Surrogate-model predictions

{"compound": "trigonal SiO2(01-11) with a W(100) (Pm-3n) overlayer", "method": "surrogate r²SCAN+rVV10", "remark": "this method failed a lab check: work of separation", "W_sep [J/m²]": 2.4}
{"compound": "cubic ThP(100) with a tetragonal In(110) overlayer", "method": "surrogate r²SCAN+rVV10", "W_sep [J/m²]": 1.1}
{"compound": "Cmcm CaTi2O4(001) on P-6m2 MoP(10-10)", "method": "surrogate r²SCAN+rVV10", "W_sep [J/m²]": 1.9}
{"compound": "hexagonal Zn(0001) with a cubic HfMo2(110) overlayer", "method": "surrogate r²SCAN+rVV10", "W_sep [J/m²]": 3.3}
{"compound": "Pnnm Pd2B(101) on P-6m2 MoP(0001)", "method": "surrogate r²SCAN+rVV10", "W_sep [J/m²]": 4.4}
{"compound": "cubic HfC(100) with a tetragonal CoPt(001) overlayer", "method": "surrogate r²SCAN+rVV10", "W_sep [J/m²]": 3.2}
{"compound": "tetragonal BaMoO4(001) with an orthorhombic SrBi2Ta2O9(100) overlayer", "method": "surrogate r²SCAN+rVV10", "W_sep [J/m²]": 1}
{"compound": "I41md TaP(101) on Cmcm InI(001)", "method": "surrogate r²SCAN+rVV10", "remark": "this method failed a lab check: work of separation", "W_sep [J/m²]": 0.9}
{"compound": "monoclinic Ir4Si5(001) with a cubic Al(110) overlayer", "method": "surrogate r²SCAN+rVV10", "W_sep [J/m²]": 2.9}
{"compound": "cubic Ni3Si(111) with a hexagonal MnSb(10-10) overlayer", "method": "surrogate r²SCAN+rVV10", "W_sep [J/m²]": 2.4}
{"compound": "rhombohedral ZnCO3(10-14) with a rhombohedral BaGeF6(01-12) overlayer", "method": "surrogate r²SCAN+rVV10", "W_sep [J/m²]": 0.7}
{"compound": "orthorhombic Na2PtO2(011) with a trigonal La2O3(01-11) overlayer", "method": "surrogate r²SCAN+rVV10", "W_sep [J/m²]": 0.6}
{"compound": "W(100) (Im-3m) with a cubic VIr3(111) overlayer", "method": "surrogate r²SCAN+rVV10", "W_sep [J/m²]": 5.8}
{"compound": "cubic ThN(111) with a hexagonal Hf2S(0001) overlayer", "method": "surrogate r²SCAN+rVV10", "W_sep [J/m²]": 3.6}
{"compound": "tetragonal AgAlS2(101) with a rhombohedral CuCrO2(1-102) overlayer", "method": "surrogate r²SCAN+rVV10", "W_sep [J/m²]": 1.4}
{"compound": "cubic HfO2(110) with a hexagonal MgB2(10-10) overlayer", "method": "surrogate r²SCAN+rVV10", "remark": "this method failed a lab check: work of separation", "W_sep [J/m²]": 2.3}
{"compound": "cubic Ir2P(100) with a cubic Pt(100) overlayer", "method": "surrogate r²SCAN+rVV10", "W_sep [J/m²]": 5.3}
{"compound": "Au(001) coating on VSi-terminated V3Si(001)", "method": "surrogate r²SCAN+rVV10", "remark": "this method has passed no lab check, and failed one on pairs that react", "W_sep [J/m²]": 3.3}
{"compound": "hexagonal BN(0001) with a hexagonal LaSeF(0001) overlayer", "method": "surrogate r²SCAN+rVV10", "W_sep [J/m²]": 0.3}
{"compound": "cubic PrHg(110) with an orthorhombic NiB(010) overlayer", "method": "surrogate r²SCAN+rVV10", "W_sep [J/m²]": 2.4}
{"compound": "tetragonal TiAl3(001) with a cubic HoTl(110) overlayer", "method": "surrogate r²SCAN+rVV10", "W_sep [J/m²]": 2.5}
{"compound": "Fm-3m Rh(100) on I4/mmm Ba2ZrS4(101)", "method": "surrogate r²SCAN+rVV10", "remark": "this method failed a lab check: work of separation", "W_sep [J/m²]": 1.9}
{"compound": "P6/mmm ZrB2(10-11) on I4/m Ti4O5(001)", "method": "surrogate r²SCAN+rVV10", "W_sep [J/m²]": 2.9}
{"compound": "cubic Pd(111) with a cubic Pt(110) overlayer", "method": "surrogate r²SCAN+rVV10", "W_sep [J/m²]": 3.6}
{"compound": "cubic Si(100) with a cubic MgSc2S4(100) overlayer", "method": "surrogate r²SCAN+rVV10", "W_sep [J/m²]": 1.3}
{"compound": "orthorhombic Rb2Se3(110) with a tetragonal In(001) overlayer", "method": "surrogate r²SCAN+rVV10", "remark": "this method failed a lab check: work of separation", "W_sep [J/m²]": 0.4}
{"compound": "tetragonal ZnGeAs2(110) with a cubic GaAs(110) overlayer", "method": "surrogate r²SCAN+rVV10", "W_sep [J/m²]": 1.7}
{"compound": "tetragonal NiF2(100) with a tetragonal Pd4S(100) overlayer", "method": "surrogate r²SCAN+rVV10", "remark": "this method failed a lab check: work of separation", "W_sep [J/m²]": 0.8}
{"compound": "rhombohedral LiRhO2(10-14) with a trigonal BaSb2O6(11-20) overlayer", "method": "surrogate r²SCAN+rVV10", "W_sep [J/m²]": 2.1}
{"compound": "rhombohedral LaAlO3(10-14) with a cubic MnS(100) overlayer", "method": "surrogate r²SCAN+rVV10", "W_sep [J/m²]": 1.1}
{"compound": "monoclinic Ga4GeO8(001) with a tetragonal MnPt(110) overlayer", "method": "surrogate r²SCAN+rVV10", "remark": "this method failed a lab check: work of separation", "W_sep [J/m²]": 1.8}
{"compound": "P63/mmc Ru(10-10) on I4/mcm Hf2Si(211)", "method": "surrogate r²SCAN+rVV10", "W_sep [J/m²]": 5.4}